Surrogate-model predictions

Task: estimate the surrogate r2SCAN+rVV10 result for the rhombohedral Bi4Se3(0001)/cubic ZrIr3(111) interface.
Answer: work of separation 2.2 J m⁻²

Task: estimate the surrogate r2SCAN+rVV10 result for the cubic SiC2N4(100)/rhombohedral AgScO2(01-12) interface.
Answer: work of separation 0.8 J m⁻²

Task: estimate the surrogate r2SCAN+rVV10 result for the cubic Ti3AlN(110)/cubic PtSn2(110) interface.
Answer: work of separation 2.9 J m⁻²

Q: What does surrogate r2SCAN+rVV10 give for the monoclinic germanium disulfide (001)/tetragonal thallium indium diselenide (100) interface?
A: The work of separation is 0.2 J m⁻².

Task: estimate the surrogate r2SCAN+rVV10 result for the tetragonal molybdenum dioxide (101)/orthorhombic barium bromide (001) interface (remark: this method failed a lab check: work of separation).
Answer: work of separation 0.8 J m⁻²

Task: estimate the surrogate r2SCAN+rVV10 result for the hexagonal LaCu2(10-10)/cubic lithium(110) interface.
Answer: work of separation 1.9 J m⁻²

Task: estimate the surrogate r2SCAN+rVV10 result for the interface between lanthanum(001) and lithium phosphate (010) (remark: this method failed a lab check: a work of adhesion's change between two substrates).
Answer: work of separation 0.6 J m⁻²

Task: estimate the surrogate r2SCAN+rVV10 result for P-3m1 PtTe2(0001) on P-1 Bi4O7(010) (remark: this method failed a lab check: work of separation).
Answer: work of separation 0.3 J m⁻²

Q: What does surrogate r2SCAN+rVV10 give for the hexagonal Hf5Al3N(10-10)/cubic tantalum(100) interface?
A: The work of separation is 3.9 J m⁻².

Task: estimate the surrogate r2SCAN+rVV10 result for the orthorhombic dimolybdenum carbide (101)/orthorhombic calcium bromide (100) interface (remark: this method failed a lab check: work of separation).
Answer: work of separation 0.8 J m⁻²

Q: What does surrogate r2SCAN+rVV10 give for Pm-3n Nb3Au(100) on P63/mmc AuSn(0001)?
A: The work of separation is 3.4 J m⁻².

Q: What does surrogate r2SCAN+rVV10 give for the cubic gallium nitride (110)/orthorhombic calcium bromide (110) interface?
A: The work of separation is 0.4 J m⁻².

Task: estimate the surrogate r2SCAN+rVV10 result for the rhombohedral LaCuO3(01-12)/cubic NbIr3(100) interface.
Answer: work of separation 5.7 J m⁻²

Task: estimate the surrogate r2SCAN+rVV10 result for the hexagonal Ta2GaC(0001)/tetragonal molybdenum disilicide (101) interface.
Answer: work of separation 4.7 J m⁻²

Q: What does surrogate r2SCAN+rVV10 give for the orthorhombic Ag3Sn(100)/hexagonal aluminum diboride (0001) interface?
A: The work of separation is 2 J m⁻².

Task: estimate the surrogate r2SCAN+rVV10 result for the monoclinic zirconium tritelluride (10-1)/orthorhombic antimony trisulfide (100) interface (remark: this method failed a lab check: work of separation).
Answer: work of separation 0.4 J m⁻²

Task: estimate the surrogate r2SCAN+rVV10 result for the orthorhombic nickel monosilicide (001)/cubic Mo3Ga(110) interface.
Answer: work of separation 5.2 J m⁻²

Q: What does surrogate r2SCAN+rVV10 give for P6/mmm MgB2(10-10) on Fm-3m Mg2Si(110) (remark: this method failed a lab check: work of separation)?
A: The work of separation is 2.7 J m⁻².

Q: What does surrogate r2SCAN+rVV10 give for the orthorhombic beryllium aluminate (100)/orthorhombic aluminum tantalate (001) interface?
A: The work of separation is 2 J m⁻².

Q: What does surrogate r2SCAN+rVV10 give for the cubic TbZn(100)/cubic ZrRh3(100) interface?
A: The work of separation is 4.5 J m⁻².

Task: estimate the surrogate r2SCAN+rVV10 result for the hexagonal Nb3Te4(10-10)/monoclinic PbTi3O7(100) interface (remark: this method failed a lab check: work of separation).
Answer: work of separation 1.4 J m⁻²

Q: What does surrogate r2SCAN+rVV10 give for P63/mmc RhTe(10-11) on Pnma GeSe(100) (remark: this method failed a lab check: work of separation)?
A: The work of separation is 1.3 J m⁻².

Task: estimate the surrogate r2SCAN+rVV10 result for Pm-3n W(110) on I4/mcm Fe2B(001).
Answer: work of separation 5.2 J m⁻²

Task: estimate the surrogate r2SCAN+rVV10 result for the cubic ZrIr3(100)/cubic MgAg(111) interface.
Answer: work of separation 3.8 J m⁻²